Machine-learning estimates, not calculations

With surrogate HSE06, we obtain for the (Cl_i + F_O) complex in rutile GeO2 (space group P42/mnm) (remark: shallow levels aren't counted) a trap level Et − Ev (2+/0) of 2.42 eV.

With surrogate HSE06, we obtain for the (H_i + Co_i) complex in baddeleyite-type HfO2 (remark: shallow levels aren't counted) a trap level Et − Ev (2+/0) of 3.68 eV.

With ML-HSE06, we obtain for the (Li_i + V_Al) complex in α-Al2O3 (remark: shallow levels aren't counted) a trap level Et − Ev (2+/+) of 0.51 eV.

With ML-predicted HSE06, we obtain for the (V_Si + Re_Si) complex in zinc-blende Si0.5Ge0.5 (space group F-43m) (modeled as an ordered alloy) (remark: shallow levels aren't counted) a trap level Et − Ev (−/2−) of 0.93 eV.